Machine-learning estimates

Within ML-r2SCAN, amorphous SiO2/HfO2 with an oxide layer of 50% Pr and 50% Li, at 3.6×10¹⁴ cations/cm² (remark: a learned potential made the glass; this method failed a lab check; the HfO2 is largely crystalline) is found to have a ΔVt of -0.770 V.
The (In_Mg + Mg_In) defect complex in F₇InMgRb₂ (#74) (charge: 0) was studied in ML-r2SCAN, where its formation energy of a close antisite pair equals 0.58 eV.
the junction between KTaₓSb₁₋ₓO₃ (x = 0.5) and BaZrₓSn₁₋ₓO₃ (x = 0.5) on a (001) KNb₀.₇₅Sb₀.₂₅O₃ substrate was studied in an ML model of a dielectric-dependent hybrid with spin–orbit coupling (remark: this method failed a lab check), where its barrier height for electrons going from KTa₀.₅Sb₀.₅O₃ to BaZr₀.₅Sn₀.₅O₃ equals 1.91 eV.
Within ML-r2SCAN with HSE06 band edges, O-terminated diamond(111) covered by MnAs (remark: this method failed a lab check) is found to have a Schottky barrier Φ_n of 3.60 eV.
Within ML-r2SCAN, Ni3SnGe2 (P-1) is found to have an intrinsic resistivity at 300 K of 15.8 μΩ cm.
non-crystalline Te₀.₆₂Al₀.₃₈Ox was studied in ML-r2SCAN with HSE06's shift (remark: a learned potential made the glass; this method failed a lab check), where its estimated Tauc gap equals 3.82 eV.
Within ML-r2SCAN+rVV10, Cu₂ZnGeS₄(110) [I-42m] grown on CaSnO₃(001) [Pnma] (remark: this method failed a lab check) is found to have a work of separation of 1.03 J/m2.
Within ML-r2SCAN, TiAlSi2 (P-3m1) is found to have an estimated E_g of 0.00 eV.
RaPbHf2(BO3)4 (P212121) was studied in ML-r2SCAN, where its bulk modulus B equals 87 GPa.
CdSe(0001) covered by Mo₃Si was studied in ML-r2SCAN with HSE06 band edges (remark: this method failed a lab check), where its Schottky barrier Φ_n equals -0.39 eV.
Within ML-r2SCAN with HSE06 band edges, Si_{Ga} in gallium(III) arsenide (#216) (in the growth that favours it most) (remark: further charges may be stable) is found to have a formation energy with the Fermi level at midgap of 0.34 eV.
a film of Cr(110) on PbWO₄(101) was studied in ML-r2SCAN+rVV10 with HSE06 band edges, where its Schottky barrier Φ_n equals 1.27 eV.
non-crystalline Ge–Te–S (26 at.% Ge, 28 at.% Te and 46 at.% S) was studied in ML-r2SCAN with HSE06's shift (remark: a learned potential made the glass; this method failed a lab check), where its estimated Tauc gap equals 1.19 eV.
non-crystalline Nb–Si–Se (73 at.% Nb, 17 at.% Si and 10 at.% Se) was studied in ML-r2SCAN+rVV10 (remark: a learned potential made the glass), where its dens. equals 7.45 g/cm3.
The (001) surface of Sc5MgRu4 (P4/mmm) was studied in ML-r2SCAN, where its surface energy σ equals 0.89 J/m2.
Al₂O₃ with a Cu₃Al overlayer, interfacial oxygen 2 nm⁻² was studied in ML-r2SCAN (remark: a learned potential made the glass; this method failed a lab check), where its effective work function equals 4.45 eV.